Neither calculated nor measured, every value below is a machine-learned model's estimate of what the named method would find. Some random noise has been added.

Turning to a vacancy of Mo next to interstitial Ag in 2H-MoS2 (P63/mmc), the estimated HSE06 binding energy (positive if they attract) (between neutral defects) amounts to about 2.4 eV.
The binding energy (positive if they attract) (between neutral defects) for Ba on Al's site next to Sb on O's site in α-Al2O3 (R-3c), according to estimated HSE06, is 2.4 eV.
The value we adopt for the estimated HSE06 binding energy (positive if they attract) (between neutral defects) of a P–B defect pair (P_Ti–B_i) in antiferrodistortive SrTiO3 is about 2.7 eV.
The value we adopt for the estimated HSE06 complex binding energy for neutral pair from neutral constituents (positive = bound) of a pair made of a C dopant on an O site and a N dopant on an O site in quartz-type germanium dioxide is 2.6 eV.
The estimated HSE06 result for the pair binding energy for neutral pair from neutral constituents (> 0 is attractive) of the vacancy–C complex (V_{Al}–C_{i}) in rhombohedral AlLaO3 (#167) is 5.54 eV.
As for a single tantalum adatom and nitrogen substituting for Se in adjacent positions in the WSe₂ monolayer lattice, the binding energy (separated minus paired, all defects neutral) with estimated HSE06 comes out at 1.5 eV.
